Estimates, from a fitted model

compound | ML-estimated volume per atom [Å³]
La₃Ge₄Ir₄: 20
SrAs₂C₂S₂: 22
Ag₄Al₄S₉: 21
RbMnN: 19.3
Ca₄In₂RuBO₁₂: 12.3
K₂Ir₄O₇: 13.1
CsK₂TaSe₄: 35
K2Be2Zn2Ge3O11: 13.2
ZnNiP (Pnma): 13.3
Ba4LaCu3O9: 15.4
Sr3Pd2F10: 15.6
Zn₉Ge₃As₃N₇: 14.2
BeCrO₄ (beryllium chromate): 12.9
Sb₃Fe₂: 19.5
Na₈NbAs₅Pb: 25
Cu₀.₃K₀.₇I: 38
KCoF₄: 14.2
AgZn2GaS4 (I-42m): 20
AgSb₆Br₁₃: 33
ZrOsGe0.3Si0.7 (Pnma): 16.1
MgCu₂SiN₄: 10.9
KSnPHO₄F: 14.3
Nd₂Pd₂Pb: 24
HoIrPb: 21